{"compound": "Fe₂GaZr", "space_group": "Pmma", "system": "(001)-oriented surface", "method": "ML-DFT (r2SCAN)", "WF [eV]": 4.21}